formula	symmetry	functional	result
Sc6CrSnGeS14	P1	ML-DFT (r2SCAN)	highest phonon frequency ω_max 409 cm-1
K₂Li₄MnH₂O₅	P1̄, #2	ML-DFT (r2SCAN)	highest LO frequency of the IR-active modes 2460 cm-1